Machine-learning estimates for possibly hypothetical materials:

AgCd2GaTe4 (space group No. 8) (T = 300 K) was studied in ML-r²SCAN+rVV10, where its wavenumber below which vibrational modes carry 90% of the heat current equals 68.8 cm⁻¹. Within ML-r²SCAN+rVV10, NbAg5B2Te3Se4S (space group R3m) (at 300 K) is found to have a wavenumber below which vibrational modes carry 90% of the heat current of 52.5 cm⁻¹. K6TaNbS8 (space group No. 115) (T = 300 K) was studied in ML-r²SCAN+rVV10, where its wavenumber below which vibrational modes carry 90% of the heat current equals 106 cm⁻¹. Within ML-r²SCAN, Sc6UO12 (space group No. 15) (T = 300 K) is found to have a wavenumber below which vibrational modes carry 90% of the heat current of 229 cm⁻¹. Zn2FeO4 (space group Cmmm) (at 300 K) was studied in ML-r²SCAN+U, where its wavenumber below which vibrational modes carry 90% of the heat current equals 290 cm⁻¹. NbAlGaO5 (space group Pmmn) (at 300 K) was studied in ML-r²SCAN, where its wavenumber below which vibrational modes carry 90% of the heat current equals 237 cm⁻¹. Within ML-r²SCAN+rVV10, MgGeTe2 (space group No. 156) (T = 300 K) is found to have a wavenumber below which vibrational modes carry 90% of the heat current of 81 cm⁻¹. CrW4S3O24 (space group R-3) (at 300 K) was studied in ML-r²SCAN, where its wavenumber below which vibrational modes carry 90% of the heat current equals 279 cm⁻¹. SnGa2Se3S (space group No. 1) (T = 300 K) was studied in ML-r²SCAN, where its wavenumber below which vibrational modes carry 90% of the heat current equals 77 cm⁻¹. Within ML-r²SCAN+rVV10, BiAsS4 (space group No. 2) (T = 300 K) is found to have a wavenumber below which vibrational modes carry 90% of the heat current of 97 cm⁻¹. NaFeF4 (space group No. 140) (T = 300 K) was studied in ML-r²SCAN, where its wavenumber below which vibrational modes carry 90% of the heat current equals 314 cm⁻¹. Tl2TeSe3 (space group No. 62) (T = 300 K) was studied in ML-r²SCAN+rVV10, where its wavenumber below which vibrational modes carry 90% of the heat current equals 71.1 cm⁻¹.